Compound; Space group; System; Functional; Migration barrier [eV]
Ba2CaSi6O15; P1; Ba vacancy diffusion, ion charge: 2, path: the easiest; ML-HSE06 on a learned potential's paths; 1.6
BaCu7O9; P4/mmm; O vacancy diffusion, path: the easiest; ML-r²SCAN on a learned potential's paths; 1.0